{"formula": "Zr-doped Ag at 650 K", "xc": "ML-r2SCAN", "free energy of solute segregation to grain boundaries [eV]": -0.14}
{"formula": "Sr in Ag at 500 K", "xc": "ML-r2SCAN", "free energy of solute segregation to grain boundaries [eV]": -0.94}
{"formula": "Sb-doped Ru at 850 K", "xc": "ML-r2SCAN", "free energy of solute segregation to grain boundaries [eV]": -0.76}
{"formula": "La-doped Ni at 750 K", "xc": "ML-r2SCAN", "free energy of solute segregation to grain boundaries [eV]": -2.19}